Estimates for ideal, clean interfaces

Task: estimate the ML-estimated r2SCAN+rVV10 result for VTc(110) on AlSb(110) (remark: this method failed a lab check: work of separation).
Answer: work of separation per unit area 2.75 J m⁻²

Task: estimate the ML-estimated r2SCAN+rVV10 result for Au(001) deposited on Al2SiO5(101) (remark: this method failed a lab check: a work of adhesion's change between two substrates).
Answer: interface separation energy 0.64 J m⁻²

Task: estimate the ML-estimated r2SCAN+rVV10 result for NbIr3(100) on AgScSe2(10-10) (remark: this method failed a lab check: work of separation).
Answer: work of separation per unit area 2.59 J m⁻²

Q: What does ML-estimated r2SCAN+rVV10 give for HfB2(11-20) on Ti9Se2(010)?
A: The work of separation per unit area is 2.97 J m⁻².

Q: What does ML-estimated r2SCAN+rVV10 give for Pt(110) on Ca2Ge(001) (remark: this method failed a lab check: work of separation)?
A: The work of separation per unit area is 3.63 J m⁻².

Task: estimate the ML-estimated r2SCAN+rVV10 result for Cmce CoGe2(111) on Pm-3m Ba3SnO(100).
Answer: work of separation per unit area 1.72 J m⁻²

Q: What does ML-estimated r2SCAN+rVV10 give for ZrSi2(021) on TiAlN2(001) [rock salt (100)]?
A: The work of separation per unit area is 2.11 J m⁻².

Task: estimate the ML-estimated r2SCAN+rVV10 result for Mo3Ge(100) on Co2Si(100).
Answer: work of separation per unit area 5.36 J m⁻²

Q: What does ML-estimated r2SCAN+rVV10 give for PdCoO2(0001) on BaAg2(011)?
A: The work of separation per unit area is 3.04 J m⁻².

Task: estimate the ML-estimated r2SCAN+rVV10 result for P-62m CaAgP(10-10) on Fddd RuGa2(001).
Answer: work of separation per unit area 2.25 J m⁻²

Task: estimate the ML-estimated r2SCAN+rVV10 result for Fm-3m Rh2P(111) on Cmc21 Rb2Se3(110) (remark: this method failed a lab check: work of separation).
Answer: work of separation per unit area 0.82 J m⁻²

Q: What does ML-estimated r2SCAN+rVV10 give for Cu2SiS3(010) on ferroelectric orthorhombic HfO2(110)?
A: The work of separation per unit area is 1.8 J m⁻².

Q: What does ML-estimated r2SCAN+rVV10 give for YH2(111) on Pt3Te4(0001)?
A: The work of separation per unit area is 1.05 J m⁻².

Q: What does ML-estimated r2SCAN+rVV10 give for WTe2(001) on TaSe3(10-1)?
A: The work of separation per unit area is 0.26 J m⁻².

Q: What does ML-estimated r2SCAN+rVV10 give for Ba2ZnN2(110) on ScNbO4(110)?
A: The work of separation per unit area is 1.48 J m⁻².

Task: estimate the ML-estimated r2SCAN+rVV10 result for WC(10-10) on Ni2B(110).
Answer: work of separation per unit area 5.13 J m⁻²

Task: estimate the ML-estimated r2SCAN+rVV10 result for CoB(110) on SrCO3(001) (remark: this method failed a lab check: work of separation).
Answer: work of separation per unit area 1.15 J m⁻²

Q: What does ML-estimated r2SCAN+rVV10 give for ZrRu(100) on Co2AlSi2(11-20)?
A: The work of separation per unit area is 4.19 J m⁻².

Q: What does ML-estimated r2SCAN+rVV10 give for FeGa3(001) on BP(100)?
A: The work of separation per unit area is 2.81 J m⁻².

Q: What does ML-estimated r2SCAN+rVV10 give for Pa(101) on V5Si3(101)?
A: The work of separation per unit area is 3.98 J m⁻².

Q: What does ML-estimated r2SCAN+rVV10 give for Cd(0001) deposited on SrF2(110) (remark: this method failed a lab check: a work of adhesion's change between two substrates)?
A: The interface separation energy is 0.34 J m⁻².

Task: estimate the ML-estimated r2SCAN+rVV10 result for Fm-3m LaS(100) on Fm-3m PaN(111).
Answer: work of separation per unit area 1.7 J m⁻²

Task: estimate the ML-estimated r2SCAN+rVV10 result for P-3m1 Ag2F(10-10) on P4/mmm MnIr(101).
Answer: work of separation per unit area 2.28 J m⁻²

Q: What does ML-estimated r2SCAN+rVV10 give for Pm-3m PdCu3(110) on P-3m1 Ag2F(01-11)?
A: The work of separation per unit area is 1.95 J m⁻².